crystal & space group & system & method & remark & result \\
\hline
iron cobalt silicide (Fe$_4$CoSi) & P2/m & - & ML-DFT-r2SCAN & - & plasma frequency 5.0 eV \\
ordered Mg$_{0.8}$Hg$_{0.2}$Se & P3m1 & - & ML-r2SCAN and r2SCAN+rVV10 & - & ε$_∞$ 5.3 \\
AgGa$_2$ intermetallic & P6$_3$/mmc & - & ML-DFT-r2SCAN & - & ΔE$_f$ 0.1 eV/atom \\
CsYSe$_2$S$_2$ & P4/nbm & - & ML-HSE06+D3 & - & estimated band gap 1.5 eV \\
amorphous SiO$_2$/HfO$_2$ gate stack with 50% Ta–50% In oxide dipole layer & - & - & ML-DFT-r2SCAN & a learned potential made the glass; this method failed a lab check; the HfO2 is largely crystalline & gate threshold voltage shift -0.12 V \\
erbium tantalum bismuth oxide (ErTa$_4$BiO$_{13}$) & P1 & temperature: 300 & ML-DFT-r2SCAN & - & isotope-pure κ$_{ph}$ at room temperature, averaged over directions (BTE, r2SCAN) 2.1 W m-1 K-1 \\
TiSnO2 & Cmc21 & (010) surface & ML-BEEF-vdW, on RPBE's structures & - & E$_{ads}$ of OH (BEEF-vdW) -0.3 eV \\
Mg2SiO4 & Pnma & N on O's site & an ML model of the study of a defect (r2SCAN, against HSE06's band edges) & further charges may be stable & E$_{form}$ (mid-gap Fermi level, growth conditions favoring the defect) 2.1 eV \\
Fe$_9$CoAl$_4$ intermetallic & Cc & - & ML-DFT-r2SCAN & - & estimated band gap 0.0 eV \\
AgTiO$_2$F perovskite & - & - & ML-DFT-r2SCAN & - & m$_e$* 0.9 m₀ \\
66.4La$_2$O$_3$-20.6Y$_2$O$_3$-13.1SiO$_2$ glass (mol%) & - & - & ML-DFT-r2SCAN & a learned potential made the glass & E$_{form}$ -3.4 eV/atom \\
Zn2SiO4 & Fd-3m & - & ML-r2SCAN+rVV10 & - & ΔE$_f$ -2.2 eV/atom \\
SmCuAl & P-62m & - & ML-DFT-r2SCAN & - & intrinsic resistivity at 300 K 52 uOhm cm \\
Ag2GeS3 & Cmc21 & V on Ge's site & ML-r2SCAN with HSE06 band edges & further charges may be stable & acceptor ionization energy (0/-) 1.2 eV \\
GaTiAsO6 & P42nm & interstitial C & an ML model of the study of a defect (r2SCAN, against HSE06's band edges) & further charges may be stable & E$_{form}$ (mid-gap Fermi level, growth conditions favoring the defect) 1.5 eV \\
β-Al$_{1.25}$In$_{0.25}$Ga$_{0.5}$O$_3$/β-(Al$_x$Ga$_{1-x}$)$_2$O$_3$ (x = 0.75) heterojunction on β-Al$_{0.75}$Ga$_{1.25}$O$_3$(010) & - & - & an ML model of a dielectric-dependent hybrid+SOC & this method failed a lab check & conduction band step from the first layer to the second layer 0.8 eV \\